rock-salt NbN (100) with a rhombohedral perovskite LaCuO3 (11-20) overlayer by ML-r2SCAN+rVV10 (remark: this method failed a lab check) -> work of separation 4.31 J/m²
AuCl in I41/amd, O on Cl's site by ML-HSE06 hybrid DFT (remark: further charges may be stable) -> transition level above valence band (0/-1) 0.96 eV
Cu1 Ga2 Pd8 in Immm, neutral Cu vacancy defect, Cu-rich regime by ML-r2SCAN meta-GGA -> defect formation energy 1.24 eV
Ge1 Ni2 O14 Tc2 Te1 in P-31c by ML-r2SCAN+U -> energy of formation -1.40 eV/atom